Calculated results with some random noise added

| Compound | Symmetry | Case | Method | Remark | Result |
|---|---|---|---|---|---|
| AlN | P63mc | Zr migration by the interstitial mechanism, wurtzite, charge +4 | approximate HSE06 | In r2SCAN a form with the displaced host atom further from the guest, or the host further rearranged, lies up to 0.6 eV below the lowest compact form | migration energy in the (0 0 1) plane 1.47 eV |
| A-type La2O3 | - | N(O)-Ge(La) | approximate HSE06 | Ge_La–N_O(+8) may not be converged; Ge_La–N_O(+6) may not be converged | (6+/8+) CTL above the VBM 0.06 eV |